ML estimates for possibly hypothetical materials

ML-r2SCAN+rVV10 and r2SCAN run on Rb4MgSi3Sb6 (space group C2/m) finished: hole polaron binding = 16.9 meV
ML-r2SCAN run on SrAl2Bi2Te7 (space group P21212) finished: hole polaron binding = 20.9 meV
ML-r2SCAN+rVV10 and r2SCAN run on Cs7La7Te17Mo2Se (space group P1) finished: hole polaron binding = 41 meV
ML-r2SCAN run on CdCaO2 (space group P3m1) finished: hole polaron binding = 212 meV
ML-r2SCAN+rVV10 and r2SCAN run on Mg4CdSe5 (space group R3m) finished: hole polaron binding = 63 meV
ML-r2SCAN run on Zn15S4N6O2 (space group P-1) finished: hole polaron binding = 73 meV
ML-r2SCAN run on SrMg9TiAl8N16 (space group I-4) finished: hole polaron binding = 224 meV
ML-r2SCAN run on Mg2GeTeO6 (space group P31m) finished: hole polaron binding = 321 meV
ML-r2SCAN run on C7H4N2O2S2 (space group P21/c) finished: hole polaron binding = 111 meV
ML-r2SCAN+rVV10 and r2SCAN run on InHgCd2Se4 (space group I-42m) finished: hole polaron binding = 22.1 meV
ML-r2SCAN run on TlCuGa2S4 (space group I-4) finished: hole polaron binding = 43 meV
ML-r2SCAN run on Ag2CdSiSeS3 (space group Cm) finished: hole polaron binding = 38 meV
ML-r2SCAN run on Mg2ZnS3 (space group Fdd2) finished: hole polaron binding = 96 meV
ML-r2SCAN run on Sr4Ce2IrPtO12 (space group Pnma) finished: hole polaron binding = 134 meV
ML-r2SCAN+rVV10 and r2SCAN run on KSr2GaTe6 (space group I-42d) finished: hole polaron binding = 23.0 meV
ML-r2SCAN run on SrTi(BO3)2 (space group R-3) finished: hole polaron binding = 342 meV
ML-r2SCAN run on Nd2O2Te (space group I4/mmm) finished: hole polaron binding = 74 meV
ML-r2SCAN+rVV10 and r2SCAN run on NiSiSe3 (space group C2/m) finished: hole polaron binding = 10.0 meV
ML-r2SCAN+rVV10 and r2SCAN run on YLi3Te3 (space group Cmc21) finished: hole polaron binding = 39 meV
ML-r2SCAN run on Ag2SnTeO6 (space group R3) finished: hole polaron binding = 192 meV
ML-r2SCAN run on BeLaInS4 (space group Imma) finished: hole polaron binding = 71 meV
ML-r2SCAN run on BiWO4F (space group C2/m) finished: hole polaron binding = 241 meV
ML-r2SCAN+rVV10 and r2SCAN run on NaMnAsSCl5 (space group P21/c) finished: hole polaron binding = 161 meV
ML-r2SCAN run on Sr2PdPtO6 (space group Fm-3m) finished: hole polaron binding = 34 meV